Ti6Co2AuC6 in Cmme, no. 67 by ML-r²SCAN, quasi-harmonic to first order => mean linear thermal expansion coefficient at 300 K from r2SCAN 6.9 ppm/K
Sr2Li7V5O12 in P2/m, no. 10 by ML-DFT-r2SCAN => orientation-averaged linear expansion coefficient α(300 K) 13.1 ppm/K
AgRhP in Pnma, no. 62 by ML-DFT-r2SCAN => orientation-averaged linear expansion coefficient α(300 K) 14.0 ppm/K
Sc2In3Al3S12 in P312, no. 149 by ML-r²SCAN, quasi-harmonic to first order => mean linear thermal expansion coefficient at 300 K from r2SCAN 7.8 ppm/K
RuP2 in P6/mmm, no. 191 by ML-r²SCAN, quasi-harmonic to first order => mean linear thermal expansion coefficient at 300 K from r2SCAN 6.3 ppm/K
MgAl4Zn2Ga2S12 in P-1 by ML-r²SCAN, quasi-harmonic to first order => mean linear thermal expansion coefficient at 300 K from r2SCAN 7.3 ppm/K
Zn3SnP2O9 in P1, no. 1 by ML-DFT-r2SCAN => orientation-averaged linear expansion coefficient α(300 K) 6.0 ppm/K
Sr2LaMg22Cu3Sn11 in C2/m by ML-r²SCAN, quasi-harmonic to first order => mean linear thermal expansion coefficient at 300 K from r2SCAN 17.9 ppm/K
MnNi4 in Cmmm, no. 65 by ML-r²SCAN, quasi-harmonic to first order => mean linear thermal expansion coefficient at 300 K from r2SCAN 11.4 ppm/K
Mo3Si2 in P4/mbm, no. 127 by ML-DFT-r2SCAN => orientation-averaged linear expansion coefficient α(300 K) 7.0 ppm/K
MgCd2ZnSe4 in P4mm, no. 99 by ML-r²SCAN+rVV10, quasi-harmonic to first order => mean linear thermal expansion coefficient at 300 K from r2SCAN 4.6 ppm/K
Ba3Ta3Cu3O13 in Cmcm, no. 63 by ML-r²SCAN+U => orientation-averaged linear expansion coefficient α(300 K) 9.8 ppm/K
Sr4GdScNb2O12 in P-1, no. 2 by ML-DFT-r2SCAN => orientation-averaged linear expansion coefficient α(300 K) 8.6 ppm/K
GeAs3 in R-3m by ML-r²SCAN+rVV10, quasi-harmonic to first order => mean linear thermal expansion coefficient at 300 K from r2SCAN 11.6 ppm/K
YLuSO2 in P-3m1, no. 164 by ML-r²SCAN, quasi-harmonic to first order => mean linear thermal expansion coefficient at 300 K from r2SCAN 7.8 ppm/K
Co3Ge in P-6m2 by ML-r²SCAN, quasi-harmonic to first order => mean linear thermal expansion coefficient at 300 K from r2SCAN 15.8 ppm/K
Th2TaIr5O2 in I4/mmm, no. 139 by ML-r²SCAN, quasi-harmonic to first order => mean linear thermal expansion coefficient at 300 K from r2SCAN 7.0 ppm/K
AmScO3 in Pnma, no. 62 by ML-DFT-r2SCAN => orientation-averaged linear expansion coefficient α(300 K) 8.1 ppm/K
TaNi2B2 in I4/mmm, no. 139 by ML-r²SCAN, quasi-harmonic to first order => mean linear thermal expansion coefficient at 300 K from r2SCAN 7.0 ppm/K
Sn2S in Cmcm, no. 63 by ML-r²SCAN, quasi-harmonic to first order => mean linear thermal expansion coefficient at 300 K from r2SCAN 16.1 ppm/K
ZnVCrSn in F-43m by ML-r²SCAN, quasi-harmonic to first order => mean linear thermal expansion coefficient at 300 K from r2SCAN 16.3 ppm/K
BiInS3 in P21, no. 4 by ML-r²SCAN, quasi-harmonic to first order => mean linear thermal expansion coefficient at 300 K from r2SCAN 13.6 ppm/K
Ga2HfO5 in Pmmn, no. 59 by ML-r²SCAN, quasi-harmonic to first order => mean linear thermal expansion coefficient at 300 K from r2SCAN 7.4 ppm/K
MgIn2Te4 in Fd-3m, no. 227 by ML-DFT-r2SCAN => orientation-averaged linear expansion coefficient α(300 K) 10.0 ppm/K